Estimated by a model fitted to DFT

ML-estimated r2SCAN+rVV10 predicts that the BiTi8O7 (010)/SnS (100) interface (remark: this method failed a lab check: work of separation) has an ideal work of separation (W_sep) of 0.65 J/m2.
ML-estimated r2SCAN+rVV10 predicts that K (110)/VSi-terminated V3Si (001) (A15 type) (remark: this method has passed no lab check, and failed one on pairs that react) has a separation work of 1.1 J/m2.
ML-estimated r2SCAN+rVV10 gives P-3m1 Ta2C(0001) on I4/mmm VNi3(101) an ideal work of separation (W_sep) of 5.55 J/m2.
ML-estimated r2SCAN+rVV10 predicts that the TiSi2 (111) (Fddd)/BaPd (111) interface has an ideal work of separation (W_sep) of 1.97 J/m2.
ML-estimated r2SCAN+rVV10 predicts that the V3Ge (111)/Ca3GeO (011) interface (remark: this method failed a lab check: work of separation) has an ideal work of separation (W_sep) of 2.66 J/m2.
ML-estimated r2SCAN+rVV10 predicts that the YB2 (10-11)/V2GaC (0001) interface has an ideal work of separation (W_sep) of 3.73 J/m2.
ML-estimated r2SCAN+rVV10 gives the Sr4P2O (001)/PdS2 (001) interface an ideal work of separation (W_sep) of 0.73 J/m2.
ML-estimated r2SCAN+rVV10 gives Pm-3m LaZn(111) on P4/mmm FePt(001) an ideal work of separation (W_sep) of 3.34 J/m2.
ML-estimated r2SCAN+rVV10 predicts that the CdZnTe2 (100) [zincblende (110)]/BaHCl (001) interface has an ideal work of separation (W_sep) of 0.3 J/m2.
ML-estimated r2SCAN+rVV10 gives Fm-3m Pb(111) on P-421m BaSe3(001) (remark: this method failed a lab check: work of separation) an ideal work of separation (W_sep) of 0.53 J/m2.
ML-estimated r2SCAN+rVV10 predicts that the TaSb2 (001)/In6S7 (100) interface (remark: this method failed a lab check: work of separation) has an ideal work of separation (W_sep) of 1.85 J/m2.
ML-estimated r2SCAN+rVV10 gives P63/mmc CuAlO2(10-10) on P63/mmc MoS2(0001) an ideal work of separation (W_sep) of 0.37 J/m2.
ML-estimated r2SCAN+rVV10 predicts that Fdd2 PdF4(100) on P21 Te2O5(10-1) has an ideal work of separation (W_sep) of 0.92 J/m2.
ML-estimated r2SCAN+rVV10 predicts that the Dy (10-10)/hexagonal MoS2 (0001) interface (remark: this method failed a lab check: work of separation) has an ideal work of separation (W_sep) of 1.63 J/m2.
ML-estimated r2SCAN+rVV10 predicts that the Li2O (111)/Ca3SiO (110) interface has an ideal work of separation (W_sep) of 0.52 J/m2.
ML-estimated r2SCAN+rVV10 predicts that the LaNbO4 (22-1)/GdTaO4 (010) interface has an ideal work of separation (W_sep) of 1.56 J/m2.
ML-estimated r2SCAN+rVV10 predicts that the CaAgP (0001)/Rb2PtS2 (011) interface has an ideal work of separation (W_sep) of 0.79 J/m2.
ML-estimated r2SCAN+rVV10 predicts that Pm-3m Cu3Au(100) on I-4 Cu2ZnSnS4(001) (remark: this method failed a lab check: work of separation) has an ideal work of separation (W_sep) of 1.73 J/m2.
ML-estimated r2SCAN+rVV10 gives the YB2 (11-20)/orthorhombic CaSnO3 (010) interface (remark: this method failed a lab check: work of separation) an ideal work of separation (W_sep) of 2.72 J/m2.
ML-estimated r2SCAN+rVV10 gives the CdP2 (110)/ZnSnF6 (01-12) interface an ideal work of separation (W_sep) of 0.54 J/m2.
ML-estimated r2SCAN+rVV10 gives the Ga (001)/OsP2 (010) interface (remark: this method failed a lab check: work of separation) an ideal work of separation (W_sep) of 1.77 J/m2.
ML-estimated r2SCAN+rVV10 predicts that Sb(0001) on V-ended V3Si(001) (A15 structure) (remark: this method has passed no lab check, and failed one on pairs that react) has a separation work of 2.2 J/m2.
ML-estimated r2SCAN+rVV10 predicts that the CuSbS2 (100)/BiCuS2 (100) interface has an ideal work of separation (W_sep) of 0.68 J/m2.
ML-estimated r2SCAN+rVV10 gives the BaO (100)/CoCr2O4 (100) interface an ideal work of separation (W_sep) of 1.21 J/m2.